Estimates for ideal, clean interfaces

When P41212 SiO2(001) on R-3 CrGeTe3(0001) is calculated with ML-estimated r2SCAN+rVV10, the work of separation (WoS) is 0.5 J m-2.

When I4/mmm K2HgO2(001) on F-43m ZnSe(100) is calculated with ML-estimated r2SCAN+rVV10, the work of separation (WoS) is 0.71 J m-2.

We ran ML-estimated r2SCAN+rVV10 on Pt(001) on top of TiO2(101) (anatase structure) (remark: this method failed a lab check: a work of adhesion's change between two substrates) and found that its interfacial cleavage energy is 0.92 J m-2.

We ran ML-estimated r2SCAN+rVV10 on Pm-3m YMg(110) on Im-3m Nb(110) and found that its work of separation (WoS) is 2.75 J m-2.

When the Fd-3m Gd2Ti2O7(100)/I4_1/a CaWO4(001) interface is calculated with ML-estimated r2SCAN+rVV10, the work of separation (WoS) is 1.21 J m-2.

When the P6/mmm LaGa2(10-12)/Cmcm ScSi(010) interface is calculated with ML-estimated r2SCAN+rVV10, the work of separation (WoS) is 1.79 J m-2.

We ran ML-estimated r2SCAN+rVV10 on the F-43m AlSb(110)/Fd-3m Bi2Sn2O7(110) interface and found that its work of separation (WoS) is 0.84 J m-2.

We ran ML-estimated r2SCAN+rVV10 on the Pnma LaInO3(100)/I-42d MgGeAs2(110) interface and found that its work of separation (WoS) is 1.36 J m-2.

We ran ML-estimated r2SCAN+rVV10 on Ca(001) on top of B-terminated VB2(0001) (aluminium diboride type) (remark: this method has passed no lab check, and failed one on pairs that react) and found that its interfacial cleavage energy is 2.97 J m-2.

When Au(001) on LiF(001) (rock salt structure) is calculated with ML-estimated r2SCAN+rVV10 (remark: this method failed a lab check: a work of adhesion's change between two substrates), the interfacial cleavage energy is 0.46 J m-2.

We ran ML-estimated r2SCAN+rVV10 on the Im-3m Na(110)/Fm-3m BaTe(100) interface (remark: this method failed a lab check: work of separation) and found that its work of separation (WoS) is 0.32 J m-2.

When the Fm-3m TiC(100)/Ccce AuSn4(010) interface is calculated with ML-estimated r2SCAN+rVV10, the work of separation (WoS) is 1.35 J m-2.

We ran ML-estimated r2SCAN+rVV10 on P-3m1 ZrTe2(0001) on Fm-3m Rh(111) and found that its work of separation (WoS) is 1.52 J m-2.

When the P-6m2 WC(10-10)/Fm-3m LaP(100) interface is calculated with ML-estimated r2SCAN+rVV10 (remark: this method failed a lab check: work of separation), the work of separation (WoS) is 1.77 J m-2.

When Fm-3m TaN(100) on Fm-3m Ca(100) is calculated with ML-estimated r2SCAN+rVV10, the work of separation (WoS) is 1.4 J m-2.

When F-43m NiMnSb(110) on P-3m1 CaMg2Bi2(0001) is calculated with ML-estimated r2SCAN+rVV10 (remark: this method failed a lab check: work of separation), the work of separation (WoS) is 1.14 J m-2.

When Aem2 Bi2TeO5(100) on Fd-3m Ge(100) is calculated with ML-estimated r2SCAN+rVV10, the work of separation (WoS) is 0.72 J m-2.

When the P6_3/mmc Zr(10-11)/Pm-3m YPt3(110) interface is calculated with ML-estimated r2SCAN+rVV10, the work of separation (WoS) is 5.47 J m-2.

When the Fm-3m YSb(100)/F-43m ScAuSn(100) interface is calculated with ML-estimated r2SCAN+rVV10 (remark: this method failed a lab check: work of separation), the work of separation (WoS) is 1.93 J m-2.

We ran ML-estimated r2SCAN+rVV10 on I-42d CuInTe2(103) on R-3m CuInO2(11-20) and found that its work of separation (WoS) is 0.94 J m-2.

When the Im-3m Cr(100)/Fm-3m PtSn2(110) interface is calculated with ML-estimated r2SCAN+rVV10, the work of separation (WoS) is 2.43 J m-2.

We ran ML-estimated r2SCAN+rVV10 on P63/mmc NiSb(10-10) on Pnma HfSi(001) and found that its work of separation (WoS) is 1.75 J m-2.

We ran ML-estimated r2SCAN+rVV10 on P213 PdGa(110) on Pm-3m TaIr3(111) and found that its work of separation (WoS) is 3.75 J m-2.

When the Fm-3m Rh(110)/R-3c LaAlO3(0001) interface is calculated with ML-estimated r2SCAN+rVV10 (remark: this method failed a lab check: work of separation), the work of separation (WoS) is 1.17 J m-2.